Estimated by a model fitted to DFT

Im-3m Nb(110) on Fm-3m Li2Te(111) by surrogate r2SCAN+rVV10 (remark: this method failed a lab check: work of separation) → work of separation 0.88 J/m²
Li3TaO4(001) (C2/c)/BaHCl(001) (P4/nmm) interface by surrogate r2SCAN+rVV10 → work of separation 0.53 J/m²
Zr2Ni(110) (I4/mcm)/Er(0001) (P63/mmc) interface by surrogate r2SCAN+rVV10 → work of separation 3.04 J/m²
P63/m Nb3Se4(10-10) on P-3m1 Co2AlSi2(0001) by surrogate r2SCAN+rVV10 → work of separation 1.6 J/m²